Estimated by a model fitted to DFT

1. rutile TiO2, Zn-on-Ti substitution with a vacancy on the O sublattice as its nearest neighbour: surrogate HSE06 binding energy (positive if they attract) (Fermi level at the host's own trapped hole's level) 0.58 eV